Estimated by a model fitted to DFT

Task: estimate the ML-predicted hybrid DFT (HSE06) result for P on Hf's site next to Ta on Hf's site in monoclinic HfO2 (P21/c).
Answer: E_bind (Fermi energy at mid-gap, energy cost of separating the pair) 0.19 eV